Estimated by a model fitted to DFT

Pnma TiSi(210) on P6/mmm YB2(10-11) | surrogate r²SCAN+rVV10 | ideal work of separation: 2.22 J/m2
LaRh(010) (Cmcm)/Sn(100) (I4₁/amd) stack | surrogate r²SCAN+rVV10 | ideal work of separation: 1.7 J/m2
Be(0001) (P6₃/mmc)/CaSnF₆(01-12) (R-3) stack | surrogate r²SCAN+rVV10 (remark: this method failed a lab check: work of separation) | ideal work of separation: 0.63 J/m2
ScSb(100) (Fm-3m)/V₈N(110) (P4₂/mnm) stack | surrogate r²SCAN+rVV10 | ideal work of separation: 2.92 J/m2
TaSi₂(0001) (P6₄22)/ErAs(100) (Fm-3m) stack | surrogate r²SCAN+rVV10 | ideal work of separation: 2.06 J/m2
Nd(0001) (P6₃/mmc)/CrB₄(001) (Pnnm) stack | surrogate r²SCAN+rVV10 | ideal work of separation: 3.36 J/m2
YB₂(10-11) (P6/mmm)/MoO₂(001) (P4₂/mnm) stack | surrogate r²SCAN+rVV10 | ideal work of separation: 3.41 J/m2
PdHg(101) (P4/mmm)/NbAu₂(10-11) (P6/mmm) stack | surrogate r²SCAN+rVV10 | ideal work of separation: 2.57 J/m2
C2/m CoGe(001) on Pbcn W2C(111) | surrogate r²SCAN+rVV10 | ideal work of separation: 4.66 J/m2
Pt(100) (Fm-3m)/RbHoO₂(10-11) (R-3m) stack | surrogate r²SCAN+rVV10 (remark: this method failed a lab check: work of separation) | ideal work of separation: 0.83 J/m2
LaAlO₃(01-12) (R-3c)/RbF(100) (Fm-3m) stack | surrogate r²SCAN+rVV10 | ideal work of separation: 0.63 J/m2
Ag₃Sn(021) (Pmmn)/GaN(110) (F-43m) stack | surrogate r²SCAN+rVV10 (remark: this method failed a lab check: work of separation) | ideal work of separation: 1.23 J/m2
HfC(100) (Fm-3m)/ZnAs(010) (Pbca) stack | surrogate r²SCAN+rVV10 (remark: this method failed a lab check: work of separation) | ideal work of separation: 1.23 J/m2
CdSe(100) (F-43m)/SrS₂(112) (I4/mcm) stack | surrogate r²SCAN+rVV10 | ideal work of separation: 0.63 J/m2
Li(100) (Im-3m)/ZrB₂(11-20) (P6/mmm) stack | surrogate r²SCAN+rVV10 | ideal work of separation: 2.35 J/m2
Cmc21 SrBi2Ta2O9(100) on Fm-3m Li2Te(111) | surrogate r²SCAN+rVV10 | ideal work of separation: 0.87 J/m2